ML-r²SCAN+rVV10 gives Fe1 H8 N4 Te1 (space group I4/mmm) a predicted band gap of 1.4 eV. ML-r²SCAN gives the Y-Zn-Sn-Pd compound Y₆ZnSnPd (space group Immm) a predicted band gap of 0.0 eV.